Neural-network predictions for materials that may not exist (not first-principles results):

ML-r2SCAN predicts that VRhO2 [R-3m] has a ΔEf of -1.66 eV atom⁻¹. ML-r²SCAN+U gives Y2Cu(SeO4)2(TeO3)2 [P1] a ΔEf of -1.77 eV atom⁻¹. ML-r²SCAN+U+rVV10 gives Mn2Ag4MoH6Br8 [I4mm] a ΔEf of -0.48 eV atom⁻¹. ML-r²SCAN+U predicts that La2LuMn3O12 [Pnma] has a ΔEf of -2.51 eV atom⁻¹. ML-r2SCAN gives LiNiMgO4 [Imma] a ΔEf of -1.78 eV atom⁻¹. ML-r2SCAN gives La6ScSi [Amm2] a ΔEf of -0.17 eV atom⁻¹. ML-r2SCAN predicts that Ta3Ag2Cr2 [R-3m] has a ΔEf of 0.17 eV atom⁻¹. ML-r2SCAN gives ordered Sr1.5Ca0.5SiGe2 [P2_1/m] a ΔEf of -0.57 eV atom⁻¹.